crystal & space group & system & method & remark & result \\
\hline
palmierite-type strontium orthovanadate & - & O-site H (H_O) & ML-DFT-HSE06 & further charges may be stable & transition level above valence band (+1/0) 3.4 eV \\
BaMoO3(100)/Pb2ZrTiO6(110) [perovskite (100)] & - & - & ML-r2SCAN+rVV10 & this method failed a lab check & work of separation 2.9 J/m² \\
Si24.2B10.8Al2.2O52.1N10.7 glass & - & - & ML-r2SCAN with HSE06's shift & a learned potential made the glass; this method failed a lab check & estimated Tauc gap 6.0 eV \\
yttrium orthophosphate & No. 141 & Y-site Zr (ZrY) & ML-DFT-HSE06 & further charges may be stable & transition level above valence band (0/-1) 7.6 eV \\
Sr3P2O8(01-15)/MgAs4(101) & - & - & ML-r2SCAN+rVV10 & this method failed a lab check & work of separation 0.7 J/m² \\
LaPd2S4 & No. 11 & S-site F (FS) & ML-DFT-HSE06 & further charges may be stable & transition level above valence band (0/-1) 0.7 eV \\
1L-antimonene supported on Zr(0001) & - & - & ML-r2SCAN+rVV10 with HSE06 band edges & this method failed a lab check & electron barrier 0.9 eV \\
Ba2ZnUO6 & P21/c & - & ML-DFT-r2SCAN & - & mean lattice thermal conductivity with one isotope of each element at 300 K by the Boltzmann equation in r2SCAN 2.0 W/(m K) \\
Fe2V2O7(111) slab & No. 54 & from the bulk band edges & ML-r2SCAN+U & - & ionization potential 6.0 eV \\
Si17.3Ti7.5Ge5.4B3.7O66 glass & - & - & ML-r2SCAN+rVV10 & a learned potential made the glass & formation energy -2.8 eV/atom \\
Rb2GdYO4(0001) slab & No. 164 & - & ML-DFT-r2SCAN & - & ionization potential 1.6 eV \\
Ce7Zr21Sc4 & P4/nmm & - & ML-DFT-r2SCAN & - & plasma frequency 2.4 eV \\
CaMg2Ni3 & No. 123 & - & ML-DFT-r2SCAN & - & estimated band gap 0.0 eV \\
TlZn2F6 & No. 162 & - & ML-DFT-r2SCAN & - & formation energy -2.3 eV/atom \\
amorphous Er0.7Al0.3O0.91N0.39 on GaN & - & - & ML-r2SCAN with hybrid band edges & a learned potential made the glass; this method failed a lab check; 4f levels left out & electron barrier 1.2 eV \\
1L-MoSe2 supported on Nb(110) & - & - & ML-r2SCAN+rVV10 with HSE06 band edges & this method failed a lab check & electron barrier 0.8 eV \\
Tl6Au2O(0001) slab & No. 166 & - & ML-r2SCAN+rVV10 & - & surface energy 0.4 J/m2 \\
Li2Ga2Te3Se(101) slab & No. 5 & - & ML-r2SCAN+rVV10 & - & surface energy 0.5 J/m2 \\
C8H6O5Zn & Pca21 & (010) surface, from the bulk band edges & ML-DFT-r2SCAN & - & ionization potential 6.5 eV \\
Y2FeTe5 & No. 147 & - & ML-r2SCAN+rVV10 & - & formation energy -1.0 eV/atom \\
MoRhPt2 & Cmmm & - & ML-DFT-r2SCAN & - & formation energy -0.3 eV/atom \\
TiMoP & No. 189 & - & ML-DFT-r2SCAN & - & bulk modulus 223 GPa \\
KTlTe2F12 & No. 2 & - & ML-DFT-r2SCAN & without LO-TO splitting & highest zone-center phonon 620 cm-1 \\
amorphous Bi27Ga8Te48Se17 & - & - & ML-r2SCAN+D3 & a learned potential made the glass & estimated gap without tail states 1.2 eV \\